Chapter 3 focuses on Al0.3In0.7CuTe2 (I-42d), with an ML-estimated lattice thermal conductivity of 3.17 W/(m K).